About these data: all values are estimated by a machine-learned model of the named method and are neither calculated nor measured. Some random noise has been added.

What does ML-estimated HSE06 give for the binding energy (neutral defects, positive = bound) of the vacancy–selenium complex (V_Si–Se_O) in zircon-type HfSiO4? 7.6 eV.
Within the ML-estimated HSE06 approximation, the binding energy (separated minus paired, all defects neutral) for Na at a site normally held by W next to an added Pd atom on top of the layer in 1L WS2 takes the value 2.4 eV.
The ML-estimated r2SCAN+rVV10 result for the relaxed work of separation of Co2Si-type Ni2Si(210) covered first with O at a dose of 1.1e15 cm^-2 and then with Os(0001) (remark: this method has passed no lab check, and failed one on pairs that react) is 1.6 J m-2.
System: the (Mn(i) + Ti(i)) complex in α-germanium; functional: ML-estimated HSE06; binding energy of the complex (isolated defects minus complex) for neutral defects: about 1.88 eV.
When Sn on a lattice site adjacent to Te on a lattice site in diamond cubic Si (Fd-3m, No. 227) is treated with ML-estimated HSE06, the complex binding energy (energy cost of separating the pair) for neutral pair from neutral constituents is about 0.5 eV.
The table lists the ML-estimated HSE06 complex binding energy (neutral defects, isolated defects minus complex) for a substitutional O impurity neighboring a substitutional Sn impurity in silicon as about 0.90 eV.
The ML-estimated r2SCAN value of the segregation energy (negative when the best interface site is more stable than a site inside the semiconductor) for a single Pd interstitial at the plane of contact between YB12 and Si(110) (remark: an idealized interface) is -0.7 eV.
Entry for a monovacancy with two Al and two In substituted in its first shell in Ge (remark: all defects neutral): ML-estimated HSE06 total binding energy = 3.1 eV.
If ML-estimated HSE06 is used for manganese incorporated on the zinc sublattice paired with oxygen incorporated on the selenium sublattice (MnZn–OSe) in zinc blende ZnSe, the resulting binding energy of the complex (energy released on pairing) for neutral defects is 1.3 eV.
In ML-estimated r2SCAN, the segregation energy (energy change on moving the dopant from inside the semiconductor to its most stable interface site) associated with the Mo interstitial sitting between the ZrSi2 film and the Ge(001) surface (remark: an idealized interface) is -2.8 eV.
ML-estimated r2SCAN best-site segregation energy for the TaC/Ge(001) interface with S on the Ge sublattice (remark: an idealized interface): -3.24 eV.
In ML-estimated HSE06, the binding energy (positive if they attract) (between neutral defects) associated with phosphorus substituting for sulfur neighboring aluminum in an interstitial position in zinc blende ZnS (F-43m) is 4.45 eV.
In this work, the interfacial segregation energy for one Ni atom in an interstitial position at the interface of Si(001) with an overlayer of ZrVSi (relaxed from COD 9008332) (remark: an idealized interface) at the ML-estimated r2SCAN level is -1.14 eV.
Result for a single Au interstitial held at the vacancy-dopant cluster Zn4V in diamond cubic Si (Fd-3m), ML-estimated HSE06 level, trapping energy (energy released when the neutral cluster binds one more neutral interstitial): 3.45 eV.
